Approximate values from a learned model for real and hypothetical materials (not calculations):

1. AlBBa₂Se₅ [Cmc2₁], at 300 K: ML-r2SCAN+rVV10 isotope-pure lattice thermal conductivity (LTC) 1.14 W/(m K)